Neural-network predictions (not calculations).

According to ML-RPBE, the spinel CuCr$_{2}$Te$_{4}$ (100) surface has an adsorption energy of OH by RPBE of 0.29 eV.
According to an ML model of the study of adsorption in HSE06+D4 (starting from r2SCAN's structures), the HfPd$_{4}$Au$_{3}$ (110) surface (space group P4/mmm) has an adsorption energy of CO by HSE06+D4 of -1.47 eV.
At the ML model of the study of adsorption in HSE06 (starting from r2SCAN's structures) level, the (001) surface of LaW2As5 (space group P21/m) shows an adsorption energy of H by HSE06 of -0.41 eV.
At the ML model of the study of adsorption in HSE06+D4 (starting from r2SCAN's structures) level, the Ag$_{2}$UO$_{4}$ (111) surface (space group Fd-3m) shows an adsorption energy of CO by HSE06+D4 of -0.85 eV.
At the ML-RPBE level, the (02-21) surface of Mg6Ga8Al (space group R-3) shows an adsorption energy of H by RPBE of 0.11 eV.
According to ML-RPBE, the MoNbC$_{2}$ (10-14) surface (space group R-3m) has an adsorption energy of N by RPBE of 0.14 eV.
At the ML-RPBE level, the Ni$_{34}$Zn$_{12}$N$_{11}$ (100) surface (space group Cmmm) shows an adsorption energy of COOH by RPBE of -0.71 eV.
At the ML-RPBE level, the (20-1) surface of Ti3In2RhB4 (space group P2/m) shows an adsorption energy of CO by RPBE of -1.19 eV.